1. amorphous P48B35Ge17: ML-r²SCAN (remark: a learned potential made the glass; the modulus is about 15% above a fully relaxed glass's) modulus of elasticity 94 GPa
2. a-Zr0.55P0.34W0.11O2.28: ML-r²SCAN+rVV10 (remark: a learned potential made the glass) modulus of elasticity 76 GPa
3. amorphous Fe63P31Ti6: ML-r²SCAN (remark: a learned potential made the glass; the modulus is about 15% above a fully relaxed glass's) modulus of elasticity 154 GPa
4. a-Y0.72Ti0.28O1.64: ML-r²SCAN+rVV10 (remark: a learned potential made the glass) modulus of elasticity 117 GPa
5. amorphous silicon aluminum phosphorus oxynitride (Al/(Si+Al+P) = 0.13, P/(Si+Al+P) = 0.07, N/(N+O) = 0.66): ML-r²SCAN+rVV10 (remark: a learned potential made the glass) modulus of elasticity 197 GPa
6. a-Si-H-C (20 at.% H and 6 at.% C, balance Si, ρ = 2.339 g/cm³): ML-r²SCAN+rVV10 (remark: a learned potential made the glass) modulus of elasticity 109 GPa
7. amorphous As66In19Sn15 oxide: ML-r²SCAN+rVV10 (remark: a learned potential made the glass) modulus of elasticity 63 GPa
8. amorphous H53Bi47 at 2.073 g/cm³: ML-r²SCAN+rVV10 (remark: a learned potential made the glass) modulus of elasticity 44 GPa
9. a-As0.15Te0.13S0.72: ML-r²SCAN+rVV10 (remark: a learned potential made the glass) modulus of elasticity 13 GPa
10. a-Zn0.71Ga0.2In0.09Ox: ML-r²SCAN+rVV10 (remark: a learned potential made the glass) modulus of elasticity 94 GPa
11. amorphous zinc yttrium strontium oxynitride (Y/(Zn+Y+Sr) = 0.27, Sr/(Zn+Y+Sr) = 0.12, N/(N+O) = 0.55): ML-r²SCAN+rVV10 (remark: a learned potential made the glass) modulus of elasticity 89 GPa
12. amorphous zirconium silicon boron oxynitride (Si/(Zr+Si+B) = 0.25, B/(Zr+Si+B) = 0.03, N/(N+O) = 0.18): ML-r²SCAN+rVV10 (remark: a learned potential made the glass) modulus of elasticity 127 GPa
13. amorphous Si83Al7B6Y4 oxynitride with 77% N: ML-r²SCAN+rVV10 (remark: a learned potential made the glass) modulus of elasticity 208 GPa
14. a-Sc0.88Ga0.12O1.5: ML-r²SCAN+rVV10 (remark: a learned potential made the glass) modulus of elasticity 137 GPa
15. amorphous silicon aluminum tantalum oxynitride (Al/(Si+Al+Ta) = 0.32, Ta/(Si+Al+Ta) = 0.03, N/(N+O) = 0.46): ML-r²SCAN+rVV10 (remark: a learned potential made the glass) modulus of elasticity 167 GPa
16. amorphous Sb39Ge7Se41S13: ML-r²SCAN+rVV10 (remark: a learned potential made the glass) modulus of elasticity 20 GPa
17. Fe0.47Co0.35B0.18 amorphous alloy: ML-r²SCAN (remark: a learned potential made the glass; the modulus is about 15% above a fully relaxed glass's) modulus of elasticity 174 GPa
18. amorphous Fe61Ti26Mn13: ML-r²SCAN (remark: a learned potential made the glass; the modulus is about 15% above a fully relaxed glass's) modulus of elasticity 122 GPa
19. amorphous hafnium yttrium oxynitride (Y/(Hf+Y) = 0.5, N/(N+O) = 0.19): ML-r²SCAN+rVV10 (remark: a learned potential made the glass) modulus of elasticity 129 GPa
20. a-Zn0.5Sn0.25Zr0.22Ga0.03O1.48: ML-r²SCAN+rVV10 (remark: a learned potential made the glass) modulus of elasticity 115 GPa
21. a-Si-H-N (25 at.% H and 9 at.% N, balance Si, ρ = 2.211 g/cm³): ML-r²SCAN+rVV10 (remark: a learned potential made the glass) modulus of elasticity 93 GPa
22. a-B–C (30 at.% B and 70 at.% C, ρ = 2.338 g/cm³): ML-r²SCAN+rVV10 (remark: a learned potential made the glass) modulus of elasticity 298 GPa
23. a-Sn0.71In0.16Zn0.13Ox: ML-r²SCAN+rVV10 (remark: a learned potential made the glass) modulus of elasticity 123 GPa
24. a-Ge0.15Sb0.44S0.41: ML-r²SCAN+rVV10 (remark: a learned potential made the glass) modulus of elasticity 26 GPa